Estimates, from a fitted model

# ML-estimated lattice thermal conductivity [W m⁻¹ K⁻¹]; ML-estimated shear modulus [GPa]; ML-estimated highest optical phonon frequency [cm^-1]; ML-estimated Debye temperature [kelvin]
Sc5GeS5 6.3, 53, 345, 449
Hf$_{2}$TbS 8, 52, 294, 239
NiNbSi 12, 110, 429, 476
Li$_{0.67}$Ag$_{0.33}$AlSe$_{2}$ (Pna2$_{1}$, #33) 1.6, 18, 416, 255
Te$_{4}$ZnSn$_{4}$Ag$_{2}$S$_{6}$ 0.8, 15, 323, 181
Ag$_{0.98}$InCd$_{0.02}$Se$_{2}$ 0.51, 13, 217, 169
Ta$_{0.81}$CoSb$_{0.92}$As$_{0.08}$ 3.0, 75, 296, 336
Sr$_{0.3008}$La$_{0.6392}$Fe$_{4}$Sb$_{12.08}$ 1.4, 56, 250, 302
Pr$_{0.9}$Ru$_{0.4}$Fe$_{3.6}$Sb$_{12}$ 1.2, 56, 257, 295
Li2Pd0.85Mn0.15 3.1, 18, 417, 274
B$_{0.7}$Ga$_{0.3}$N 61, 180, 1127, 1029
Sb$_{2}$Sn$_{2}$O$_{5}$ 3.4, 33, 665, 293
Zn$_{5}$Na$_{2}$As$_{4}$ 1.3, 23, 233, 256
Ca$_{3}$Na$_{7}$K$_{2}$Sb$_{5}$ 1.2, 18, 204, 247
Ru$_{2}$AlMo 10, 120, 310, 436
Gd$_{0.12}$Y$_{2.88}$Al$_{5}$O$_{12}$ 7.2, 110, 869, 720
Ga$_{4}$Ba$_{5}$As$_{5}$ 1.4, 25, 232, 216
S$_{3}$TeZn 1.8, 18, 377, 232
Li$_{2}$BeGeO$_{4}$ 15, 63, 850, 677
Sr5Al2As6 1.4, 28, 336, 264
Ta0.81CoSb0.85Bi0.15 2.7, 73, 289, 319
As17H17O2 2.2, 7.5, 1888, 204
RuSb2O 4.7, 47, 442, 253
TiVSn (F-43m) 9, 54, 284, 328
MnHo$_{3}$Sb$_{5}$ 1.7, 31, 193, 212
ScGeO$_{3}$ 11, 62, 776, 524
PbSb$_{0.2}$Bi$_{3.8}$Te$_{7}$ 0.9, 19, 138, 157
Be$_{2}$MgSb$_{2}$ 4.9, 31, 418, 318
Bi$_{2}$Cd$_{2}$Ba 1.3, 17, 117, 153
RuSn2Te 2.4, 42, 224, 234
GeBiTe$_{3}$ 0.73, 15, 255, 163
CuO$_{4}$V$_{2}$ 9, 54, 683, 494